{"formula": "GaAs1−xSbx (x = 0.9375)–GaAs1−xPx (x = 0.625) heterointerface, (001) orientation, at the in-plane lattice constant of AlAs0.25P0.75", "xc": "ML-HSE06+SOC", "remark": "this method failed a lab check", "electron barrier from the first layer into the second layer [eV]": 0.3}
{"formula": "K2U3V3Se9", "sg": "P-1", "xc": "ML-r2SCAN, quasi-harmonic to first order", "αV/3 at 300 K (r2SCAN) [ppm/K]": 15}
{"formula": "OTlY2Zn", "sg": "P4/mmm", "xc": "ML-DFT (r2SCAN)", "compression modulus [GPa]": 87}
{"formula": "C2/m NbAs2(001)/P-3m1 SrMg2As2(0001) stack, coincidence cell 2", "xc": "ML-r2SCAN+rVV10 with HSE06 band edges", "remark": "this method failed a lab check", "n-SBH [eV]": 0.7}